{"formula": "bilayer YAuP2Se6", "xc": "ML-r2SCAN+rVV10", "remark": "this method failed a lab check", "work of separation [J/m²]": 0.25}
{"formula": "rhombohedral InF3(01-12)/cubic LaAlO3(110) heterojunction", "xc": "ML-r2SCAN+rVV10 with HSE06 band edges", "valence-band offset (InF3 minus LaAlO3) [eV]": -3.4}
{"formula": "tetragonal Nb5V16Sb15Rh4", "sg": "P4/mmm, no. 123", "xc": "ML-DFT (r2SCAN)", "B0 [GPa]": 108}
{"formula": "tetragonal TlLi2PSe4", "sg": "I-42m, no. 121", "xc": "ML-DFT (r2SCAN)", "conduction-band effective mass [m0]": 0.5}
{"formula": "tetragonal Au8V5Al2Ti5", "sg": "P4/mmm, no. 123", "xc": "ML-DFT (r2SCAN)", "B0 [GPa]": 139}
{"formula": "Fd-3m Ge(110) on I41/a CaMoO4(001)", "xc": "ML-r2SCAN+rVV10", "remark": "this method failed a lab check", "work of separation [J/m²]": 0.5}
{"formula": "orthorhombic Ru4U3P4(001)", "sg": "Immm, no. 71", "xc": "ML-DFT (r2SCAN)", "work function φ [eV]": 3.5}
{"formula": "tetragonal PtLaN", "sg": "P42/mmc, no. 131", "xc": "ML-DFT (r2SCAN)", "electrical resistivity at 300 K [μΩ·cm]": 19}
{"formula": "tetragonal PbGd2SeS3", "sg": "P42/mnm, no. 136", "xc": "ML-hybrid DFT (HSE06)", "estimated E_gap [eV]": 2.0}
{"formula": "rhombohedral HfPtO3", "sg": "R-3, no. 148", "case": "neutral O vacancy, O-rich", "xc": "ML-DFT (r2SCAN)", "energy of formation [eV]": 4.0}
{"formula": "trigonal Ti8Mn2V3Ge8Pd3", "sg": "P-31m, no. 162", "xc": "ML-r2SCAN, from the Fermi surface", "directionally averaged Drude plasma energy [eV]": 1.8}
{"formula": "a-Sb47Te29Se24", "xc": "ML-r2SCAN+rVV10", "remark": "a learned potential made the glass", "gravimetric density [g/cm3]": 5.7}
{"formula": "hexagonal LuCl2(10-10)", "sg": "P63/mmc, no. 194", "xc": "ML-r2SCAN+D4", "IP [eV]": 4.0}
{"formula": "monoclinic Hf3Ca2O8", "sg": "C2/m, no. 12", "case": "H interstitial", "xc": "an ML model of the study of a defect (r2SCAN, against HSE06's band edges, with one trapped carrier's self-interaction removed)", "remark": "further charges may be stable", "E_f(defect) at EF = (EV + EC)/2 for the most favorable chemical potentials [eV]": 0.6}
{"formula": "Ba2HoCu3O7", "sg": "Pmmm", "xc": "ML-DFT (r2SCAN)", "orientation-averaged linear expansion coefficient α(300 K) [ppm/°C]": 14}
{"formula": "P63/mmc MoS2(0001) on Fm-3m Mg2Si(110)", "xc": "ML-r2SCAN+rVV10 with HSE06 band edges", "valence-band offset (MoS2 minus Mg2Si) [eV]": -0.7}
{"formula": "tetragonal InBa2Sb3As5P2", "sg": "P-42m, no. 111", "xc": "ML-PBEsol + SOC", "electrical resistivity at 300 K [μΩ·cm]": 65}
{"formula": "tetragonal TiSc5YCa3Se9", "sg": "P4/mmm, no. 123", "xc": "ML-hybrid DFT (HSE06)", "estimated E_gap [eV]": 0.0}
{"formula": "orthorhombic ZrBa2F8", "sg": "Pnma, no. 62", "xc": "ML-DFT (r2SCAN)", "static εr": 10}
{"formula": "MgSe0.0625S0.9375–AlP0.625As0.375 heterointerface on a (110) Ge substrate", "xc": "ML-HSE06 + SOC", "remark": "this method failed a lab check", "valence-band offset (MgS0.9375Se0.0625 minus AlAs0.375P0.625) [eV]": -2.0}
{"formula": "β-Al1.5In0.25Ga0.25O3/β-Al1.25Ga0.75O3 on β-Ga2O3(001)", "xc": "an ML model of a dielectric-dependent hybrid + SOC", "remark": "this method failed a lab check", "valence-band offset (β-Al1.5In0.25Ga0.25O3 minus β-Al1.25Ga0.75O3) [eV]": -0.1}
{"formula": "CsNbOF4", "sg": "C2", "xc": "ML-r2SCAN+rVV10", "Tr(κL)/3 of the isotopically pure material at room temperature (BTE, r2SCAN functional) [W m-1 K-1]": 0.9}
{"formula": "Au(111) deposited on La2O3(0001)", "xc": "ML-r2SCAN+rVV10 with HSE06 band edges", "electron injection barrier [eV]": 3.2}
{"formula": "monoclinic Zn3TeO6(001)", "sg": "P21/c, no. 14", "case": "from the bulk band edges", "xc": "ML-hybrid DFT (HSE06)", "IP [eV]": 7.8}
{"formula": "orthorhombic MoCrNaO6", "sg": "P212121, no. 19", "case": "neutral O vacancy, O-rich", "xc": "ML-hybrid DFT (HSE06)", "energy of formation [eV]": 1.9}
{"formula": "amorphous Si49Ni38Hf13 oxide", "xc": "ML-r2SCAN with HSE06's shift", "remark": "a learned potential made the glass; this method failed a lab check", "estimated Tauc gap energy ET [eV]": 5.2}
{"formula": "tetragonal CrTlSc3F13", "sg": "I4/mcm, no. 140", "xc": "ML-DFT (r2SCAN)", "conduction-band effective mass [m0]": 7}
{"formula": "monoclinic Al4ZnO7(100)", "sg": "C2/c, no. 15", "xc": "ML-BEEF-vdW, on RPBE's structures", "O adsorption energy (BEEF-vdW) [eV]": 3.1}
{"formula": "a-AlO0.75N0.5", "xc": "ML-DFT (r2SCAN)", "remark": "a learned potential made the glass", "form. energy [eV per atom]": -2.3}
{"formula": "amorphous 64.8ZrO2-25.3HfO2-9.9Al2O3 (mol%)", "xc": "ML-r2SCAN+rVV10", "remark": "a learned potential made the glass", "modulus of elasticity in tension [GPa]": 144}
{"formula": "HfMo2 on BP(110)", "xc": "ML-DFT (r2SCAN)", "γ_int [J/m²]": 0.9}
{"formula": "Mo3Os/ZrO2 stack", "xc": "ML-DFT (r2SCAN)", "remark": "a learned potential made the glass; this method failed a lab check", "effective work function [eV]": 4.1}